# Neural-network predictions for materials that may not exist

Formula	Method	Remark	W_sep [J/m²]
stack of two TaMoTe4 monolayers	ML-r2SCAN+rVV10	this method failed a lab check	0.368
stack of two FeS2 monolayers	ML-r2SCAN+rVV10	this method failed a lab check	0.495
bilayer CuC2FeH2Br	ML-r2SCAN+rVV10	this method failed a lab check	0.282
stack of two K2Pd(OH)6 monolayers	ML-r2SCAN+rVV10	this method failed a lab check	0.534
bilayer SnSb2Te4	ML-r2SCAN+rVV10	this method failed a lab check	0.326
stack of two NiC4N2H8O4 monolayers	ML-r2SCAN+rVV10	this method failed a lab check	0.549
stack of two MgGa2S4 monolayers	ML-r2SCAN+rVV10	this method failed a lab check	0.253
bilayer MoOSe	ML-r2SCAN+rVV10	this method failed a lab check	0.346
stack of two BeGeS monolayers	ML-r2SCAN+rVV10	this method failed a lab check	0.350
stack of two Zr2Te3O10 monolayers	ML-r2SCAN+rVV10	this method failed a lab check	0.473
stack of two KC3H3O3 monolayers	ML-r2SCAN+rVV10	this method failed a lab check	0.223
stack of two LaCuAs2Se6 monolayers	ML-r2SCAN+rVV10	this method failed a lab check	0.299
stack of two SrBi2O4 monolayers	ML-r2SCAN+rVV10	this method failed a lab check	0.353
stack of two VRuTe4 monolayers	ML-r2SCAN+rVV10	this method failed a lab check	0.383
stack of two KF(H2O)2 monolayers	ML-r2SCAN+rVV10	this method failed a lab check	0.563
stack of two GaGeS monolayers	ML-r2SCAN+rVV10	this method failed a lab check	0.253
stack of two TiCl2 monolayers	ML-r2SCAN+rVV10	this method failed a lab check	0.198
stack of two NbTe4I monolayers	ML-r2SCAN+rVV10	this method failed a lab check	0.284
bilayer MnAsSe3	ML-r2SCAN+rVV10	this method failed a lab check	0.287
bilayer TeSe3	ML-r2SCAN+rVV10	this method failed a lab check	0.319
bilayer NbITe4	ML-r2SCAN+rVV10	this method failed a lab check	0.292
bilayer GaS2	ML-r2SCAN+rVV10	this method failed a lab check	0.279
ZrNI bilayer (space group No. 59)	ML-r2SCAN+rVV10	this method failed a lab check	0.261
stack of two AgCSeO3F3 monolayers	ML-r2SCAN+rVV10	this method failed a lab check	0.191